Zn4Ti2O9 (P21), neutral Zn vacancy, Zn-rich by ML-r²SCAN -> defect formation energy 5.06 eV
Ag3Ga7 (Im-3m), neutral Ga vacancy, Ga-rich by ML-r²SCAN -> defect formation energy 0.12 eV
CuScSeS (P3m1), neutral Cu monovacancy (V_Cu), Cu-rich by ML-r²SCAN -> defect formation energy 0.17 eV
Sb2Se3 (antimony triselenide) (P2_1/m), neutral Se monovacancy (V_Se), Se-rich by ML-r²SCAN+rVV10 -> defect formation energy 1.42 eV
V2FeIr (P-3c1), neutral Ir monovacancy (v_Ir), Ir-rich by ML-r²SCAN -> defect formation energy 3.39 eV
V2SiSe4 (Pnma), neutral Se monovacancy (v_Se), Se-rich by ML-r²SCAN -> defect formation energy 3.11 eV
AgNi2S3 (P-3m1), neutral S monovacancy (V_S), S-rich by ML-r²SCAN -> defect formation energy 1.89 eV
SrGaGe (P-6m2), neutral Sr vacancy, Sr-rich by ML-r²SCAN -> defect formation energy 2.42 eV
TlNbO3 (thallium niobate) (P2_1/c), neutral O monovacancy (V_O), O-rich by ML-r²SCAN -> defect formation energy 4.79 eV
Mg12SiAs3N4 (Im-3m), neutral N vacancy, N-rich by ML-r²SCAN -> defect formation energy 2.60 eV
Sr2AlSiSnO7 (P1), neutral O monovacancy (V_O), O-rich by ML-r²SCAN -> defect formation energy 4.01 eV
TiWSrB2 (Pmmn), neutral Sr monovacancy (V_Sr), Sr-rich by ML-r²SCAN -> defect formation energy 1.97 eV
Ac6Th9Te6Ru3Pb8 (Cmcm), neutral Th monovacancy (V_Th), Th-rich by ML-r²SCAN+rVV10 -> defect formation energy 2.26 eV
Sr2ZnRuO6 (I4/m), neutral O vacancy, O-rich by ML-r²SCAN -> defect formation energy 1.53 eV
KAg2SbS4 (I-42m), neutral S vacancy, S-rich by ML-r²SCAN -> defect formation energy 0.84 eV
Rb4HgGa12Sb6P4 (C2/m), neutral Hg monovacancy (V_Hg), Hg-rich by ML-r²SCAN+rVV10 -> defect formation energy 0.70 eV
ScAu2Zn4 (P4_2/mnm), neutral Zn monovacancy (V_Zn), Zn-rich by ML-r²SCAN -> defect formation energy 0.80 eV
TeS2O8 (P-1), neutral O monovacancy (V_O), O-rich by ML-r²SCAN -> defect formation energy 1.95 eV
Rb3Pu2AuS4 (R-3m), neutral S monovacancy (V_S), S-rich by ML-r²SCAN -> defect formation energy 4.55 eV
Fe9Ni2Ga (P-3m1), neutral Ga monovacancy (V_Ga), Ga-rich by ML-r²SCAN -> defect formation energy 2.39 eV
BaTl4Zn7Bi4S16 (P21/c), neutral Bi vacancy, Bi-rich by ML-r²SCAN -> defect formation energy 2.59 eV
SnIrS4 (P2/m), neutral Ir monovacancy (V_Ir), Ir-rich by ML-r²SCAN+rVV10 -> defect formation energy 3.33 eV
ScTi4VAu2N2 (P-6), neutral N monovacancy (v_N), N-rich by ML-r²SCAN -> defect formation energy 4.72 eV
PbBi3 (Im-3m), neutral Pb vacancy, Pb-rich by ML-r²SCAN -> defect formation energy 0.59 eV